According to ML-r²SCAN, the dilute limit of Al doping in Rh [Fm-3m] has a heat of solution from its element of -2.01 eV.
According to ML-r2SCAN+rVV10 with HSE06 band edges, rhodium(111) [Fm-3m]/4H silicon carbide (10-10) (remark: this method failed a lab check) has an electron barrier of 1.91 eV.
According to ML-r²SCAN, N dissolved in Ni at 400 K has a free energy of segregation to grain boundaries of -0.93 eV.
At the ML-r2SCAN+rVV10 level, I41/amd TiO2(101) on P3121 BeF2(10-11) (remark: this method failed a lab check) shows a work of separation of 1.05 J/m².
According to ML-r2SCAN+rVV10, Fm-3m KBr(100) on Fm-3m BaF2(110), fit 2 (remark: this method failed a lab check) has a work of separation of 0.31 J/m².
At the ML-r2SCAN+rVV10 with HSE06 band edges level, silver(001) on a niobium pentoxide (111) (B-type pentoxide type) substrate shows an electron barrier of 0.49 eV.
According to ML-r²SCAN, the (01-12) surface plane of Ca7ScAs2 [R-3m] has a surface energy of 0.50 J/m2.
At the ML-r²SCAN level, MgPdPt [P63/mmc] shows a plasma frequency of 5.14 eV.